formula, method, remark, result
Co(0001)/TiO2(101) (anatase type) interface, ML-r2SCAN+rVV10, this method failed a lab check, W_sep 1.1 J m⁻²
perovskite NaMgH3, ML-r2SCAN+rVV10, -, electron effective mass m* 0.5 m_e